## NiTl on an amorphous hafnium oxide substrate
ML-r²SCAN results
remark: a learned potential made the glass; this method failed a lab check
effective work function: 3.9 eV

## Rh3Ta on amorphous Al2O3 with 4.5 O/nm² between them
ML-r²SCAN results
remark: a learned potential made the glass; this method failed a lab check
effective work function: 5.2 eV

## crystalline MoNbN2 on an amorphous alumina substrate
ML-r²SCAN results
remark: a learned potential made the glass; this method failed a lab check
effective work function: 3.6 eV

## Sc3Ti on an amorphous hafnium oxide substrate
ML-r²SCAN results
remark: a learned potential made the glass; this method failed a lab check
effective work function: 3.4 eV

## Pt3Zr on an amorphous silica substrate
ML-r²SCAN results
remark: a learned potential made the glass; this method failed a lab check
effective work function: 4.5 eV

## Zr3Be on an amorphous hafnium oxide substrate
ML-r²SCAN results
remark: a learned potential made the glass; this method failed a lab check
effective work function: 3.5 eV

## AlHf on an amorphous alumina substrate, with 2 O/nm² at the interface
ML-r²SCAN results
remark: a learned potential made the glass; this method failed a lab check
effective work function: 3.7 eV

## Zn3Ta on an amorphous hafnium oxide substrate
ML-r²SCAN results
remark: a learned potential made the glass; this method failed a lab check
effective work function: 3.8 eV

## Be3Zr on amorphous HfO2
ML-r²SCAN results
remark: a learned potential made the glass; this method failed a lab check
effective work function: 3.6 eV

## largely disordered Tl3Ir on an amorphous hafnium oxide substrate
ML-r²SCAN results
remark: a learned potential made the glass; this method failed a lab check
effective work function: 4.0 eV

## Ni3W on amorphous HfSiO4
ML-r²SCAN results
remark: a learned potential made the glass; this method failed a lab check
effective work function: 4.5 eV

## HfV on an amorphous alumina substrate, with 2 O/nm² at the interface
ML-r²SCAN results
remark: a learned potential made the glass; this method failed a lab check
effective work function: 3.6 eV